Output of a DFT surrogate for possibly hypothetical materials (not calculations)

When the Al0.3125Ga0.6875As0.25Sb0.75/In0.125Al0.125Ga0.75P heterojunction on In0.8125Ga0.1875As(110) is calculated with ML-HSE06 + SOC (remark: this method failed a lab check), the barrier height for holes going from Al0.3125Ga0.6875As0.25Sb0.75 to In0.125Al0.125Ga0.75P is 0.50 eV.
When the In0.1875Ga0.8125P0.8125Sb0.1875/Ge heterojunction on Si0.65625Ge0.21875Sn0.125(001) is calculated with ML-HSE06 + SOC (remark: this method failed a lab check), the barrier height for holes going from In0.1875Ga0.8125P0.8125Sb0.1875 to Ge is -0.57 eV.
We ran ML-HSE06 + SOC on the CdSe/In0.6875Al0.3125As heterojunction on InP(110) (remark: this method failed a lab check) and found that its barrier height for holes going from CdSe to In0.6875Al0.3125As is -0.63 eV.
We ran ML-HSE06 + SOC on the In0.5Ga0.5As0.4375P0.5625/In0.375Ga0.625P heterojunction on GaAs(001) (remark: this method failed a lab check) and found that its barrier height for holes going from In0.5Ga0.5As0.4375P0.5625 to In0.375Ga0.625P is 0.28 eV.
We ran ML-HSE06 + SOC on the ZnSe0.875Te0.125/Si0.25Ge0.75 heterojunction on Ge(110) (remark: this method failed a lab check) and found that its barrier height for holes going from ZnSe0.875Te0.125 to Si0.25Ge0.75 is -1.14 eV.
We ran ML-HSE06 + SOC on the AlAs0.3125Sb0.6875/In0.875Al0.125Sb heterojunction on CdTe(001) (remark: this method failed a lab check) and found that its barrier height for holes going from AlAs0.3125Sb0.6875 to In0.875Al0.125Sb is -0.26 eV.
When the In0.6875Ga0.3125P/ZnTe heterojunction on GaAs(001) is calculated with ML-HSE06 + SOC (remark: this method failed a lab check), the barrier height for holes going from In0.6875Ga0.3125P to ZnTe is -0.74 eV.
We ran ML-HSE06 + SOC on the Al0.4375Ga0.5625As/Si0.3125Ge0.6875 heterojunction on In0.375Al0.625As(001) (remark: this method failed a lab check) and found that its barrier height for holes going from Al0.4375Ga0.5625As to Si0.3125Ge0.6875 is -0.59 eV.
When the Zn0.8125Cd0.1875S0.875Te0.125/AlAs0.625Sb0.375 heterojunction on In0.25Al0.75As(001) is calculated with ML-HSE06 + SOC (remark: this method failed a lab check), the barrier height for holes going from Zn0.8125Cd0.1875S0.875Te0.125 to AlAs0.625Sb0.375 is -1.01 eV.
We ran ML-HSE06 + SOC on the Si0.46875Ge0.53125/Cl0.9375Ge0.0625 heterojunction on Si0.375Ge0.625(001) (remark: this method failed a lab check) and found that its barrier height for holes going from Si0.46875Ge0.53125 to Cl0.9375Ge0.0625 is 1.15 eV.
When the MgS0.9375Se0.0625/Ge heterojunction on Ge(110) is calculated with ML-HSE06 + SOC (remark: this method failed a lab check), the barrier height for holes going from MgS0.9375Se0.0625 to Ge is -2.49 eV.
We ran ML-HSE06 + SOC on the In0.75Ga0.25As/In0.375Ga0.625As heterojunction on GaP(001) (remark: this method failed a lab check) and found that its barrier height for holes going from In0.75Ga0.25As to In0.375Ga0.625As is 0.11 eV.
When InAs0.125P0.875/In0.5Al0.25Ga0.25As0.875Sb0.125 on InP(001) is calculated with ML-HSE06 + SOC (remark: this method failed a lab check), the barrier height for holes going from InAs0.125P0.875 to In0.5Al0.25Ga0.25As0.875Sb0.125 is -0.41 eV.
We ran ML-HSE06 + SOC on the Zn0.1875Cd0.8125Se/In0.6875Ga0.3125As0.1875Sb0.8125 heterojunction on InAs(001) (remark: this method failed a lab check) and found that its barrier height for holes going from Zn0.1875Cd0.8125Se to In0.6875Ga0.3125As0.1875Sb0.8125 is -1.48 eV.
When In0.5Al0.3125Ga0.1875As/AlAs0.3125Sb0.6875 on InP(110) is calculated with ML-HSE06 + SOC (remark: this method failed a lab check), the barrier height for holes going from In0.5Al0.3125Ga0.1875As to AlAs0.3125Sb0.6875 is -0.40 eV.
We ran ML-HSE06 + SOC on the GaAs/In0.375Al0.625As heterojunction on InP(001) (remark: this method failed a lab check) and found that its barrier height for holes going from GaAs to In0.375Al0.625As is 0.47 eV.
When the Al0.8125Ga0.1875P/Hg0.375Zn0.125Mg0.5S heterojunction on GaAs(001) is calculated with ML-HSE06 + SOC (remark: this method failed a lab check), the barrier height for holes going from Al0.8125Ga0.1875P to Hg0.375Zn0.125Mg0.5S is 0.80 eV.
We ran ML-HSE06 + SOC on the InAs/In0.125Al0.875As0.8125Sb0.1875 heterojunction on In0.625Al0.375As(001) (remark: this method failed a lab check) and found that its barrier height for holes going from InAs to In0.125Al0.875As0.8125Sb0.1875 is 0.26 eV.
We ran ML-HSE06 + SOC on the In0.0625Ga0.9375N/AlN heterojunction on AlN(10−10) (remark: this method failed a lab check) and found that its barrier height for holes going from In0.0625Ga0.9375N to AlN is 1.04 eV.
We ran ML-HSE06 + SOC on Si0.78125Ge0.21875/In0.4375Al0.4375Ga0.125P on Ge(110) (remark: this method failed a lab check) and found that its barrier height for holes going from Si0.78125Ge0.21875 to In0.4375Al0.4375Ga0.125P is 0.73 eV.
When AlAs/In0.375Al0.5625Ga0.0625As on InP(110) is calculated with ML-HSE06 + SOC (remark: this method failed a lab check), the barrier height for holes going from AlAs to In0.375Al0.5625Ga0.0625As is -0.14 eV.
We ran ML-HSE06 + SOC on the InP/In0.625Ga0.375As heterojunction on InAs(110) (remark: this method failed a lab check) and found that its barrier height for holes going from InP to In0.625Ga0.375As is -0.38 eV.
We ran ML-HSE06 + SOC on the In0.5Ga0.5Sb/In0.1875Al0.8125As0.375Sb0.625 heterojunction on In0.625Al0.375As(001) (remark: this method failed a lab check) and found that its barrier height for holes going from In0.5Ga0.5Sb to In0.1875Al0.8125As0.375Sb0.625 is 0.79 eV.
When Cd0.0625Mg0.9375Se/In0.0625Ga0.9375As0.1875Sb0.8125 on Zn0.375Cd0.625Se(001) is calculated with ML-HSE06 + SOC (remark: this method failed a lab check), the barrier height for holes going from Cd0.0625Mg0.9375Se to In0.0625Ga0.9375As0.1875Sb0.8125 is -2.33 eV.